Formula	Space group	Functional	Estimated band gap [eV]
Ta-Fe-Pd compound TaFe5Pd6	Immm	ML-DFT-r2SCAN	0.00
La5In2Ga4Cu3Pd4	Pmm2	ML-DFT-r2SCAN	0.00